ML-r2SCAN meta-GGA predicts that triclinic C<sub>16</sub>H<sub>12</sub>O (space group P-1, #2) has an E<sub>g</sub> (r2SCAN, no SOC) of 2.57 eV.
ML-r²SCAN+U gives orthorhombic Ho<sub>3</sub>Zr<sub>2</sub>Nb<sub>3</sub>Co<sub>6</sub>O<sub>19</sub> (space group Pma2, #28) (remark: 4f levels left out) a predicted direct gap E<sub>g</sub>^dir of 1.44 eV.